Machine-learning estimates, not calculations

Within ML-estimated HSE06, Ti substituting for Ga adjacent to an interstitial K atom in wurtzite GaN is found to have a binding energy of the neutral pair of 0.21 eV.
An interstitial H atom immediately neighbouring Fe on the Zn sublattice in wurtzite ZnO (P63mc) was studied in ML-estimated HSE06, where its E_B (neutral) equals 0.26 eV.
The nearest-neighbour configuration of a single Zn atom replacing Si and Sb substituting for Si in α-quartz SiO2 was studied in ML-estimated HSE06, where its binding energy (attraction positive) for Sb_Si(+1) + Zn_Si(0) → Sb_Si–Zn_Si(+1) equals 0.69 eV.
Within surrogate HSE06, the C_O-N_i pair in β-Ga2O3 is found to have a binding energy (positive if they attract) (C_O(0) + N_i(+1) → C_O–N_i(+1)) of 2.32 eV.
Within ML-predicted HSE06, one Te atom in place of a host P atom and Sn occupying one Ga site side by side in zinc-blende GaP is found to have a binding energy (Fermi level at mid-gap) of -0.59 eV.
An Al_Sc substitution next to a Co_i interstitial in C-type Sc2O3 was studied in ML-predicted HSE06, where its fixed-charge binding energy for Al_Sc(0) + Co_i(+2) → Al_Sc–Co_i(+2) equals 0.54 eV.
Within ML-estimated HSE06, the S_Ge-Te_Ge complex in diamond-cubic Ge is found to have a complex binding energy for total charge +2 of 1.47 eV.
Within estimated HSE06, the Se_As-Si_As pair in zinc-blende GaAs is found to have a binding energy in the neutral charge state of 1.63 eV.
Within ML-HSE06, As on O's site next to Ta on Zr's site in HfZrO4 (Pc) (an ordered alloy) is found to have an energy released by the reaction As_O(+7) + Ta_Zr(+1) → As_O–Ta_Zr(+8) of -0.62 eV.
Within ML-estimated HSE06, a complex of N in place of one O atom and a F atom at an interstitial site in ferroelectric orthorhombic HfO2 is found to have a fixed-charge binding energy for N_O(+3) + F_i(0) → N_O–F_i(+3) of 1.86 eV.
One Cu atom in place of a host Al atom paired with the H_i defect at nearest-neighbour distance in α-Al2O3 was studied in ML-predicted HSE06, where its binding energy (positive if they attract) (Cu_Al(-2) + H_i(-1) → Cu_Al–H_i(-3)) equals -0.41 eV.
Within ML-estimated HSE06, the Mg_Ca-Co_i complex in fluorite CaF2 is found to have a complex binding energy, Mg_Ca(0) + Co_i(+3) → Mg_Ca–Co_i(+3) of 0.62 eV.
Ca on La's site next to Si on La's site in hexagonal La2O3 was studied in surrogate HSE06, where its binding energy (positive if they attract) (Fermi level at the conduction band's bottom) equals 0.08 eV.
Within ML-HSE06, Sc at a site normally held by B adjacent to S occupying one N site in cubic BN is found to have a complex binding energy for total charge -1 of -0.1 eV.
Within estimated HSE06, a complex of a Si_S substitution and yttrium at a tungsten site in bulk 2H-WS2 is found to have a binding energy (attraction positive) for Si_S(0) + Y_W(-1) → Si_S–Y_W(-1) of 0.45 eV.
Li at an interstitial site directly beside a single Ni atom replacing Zn in zinc-blende ZnTe was studied in ML-predicted HSE06, where its binding energy for Ni_Zn(-1) + Li_i(+1) → Ni_Zn–Li_i(0) equals 0.47 eV.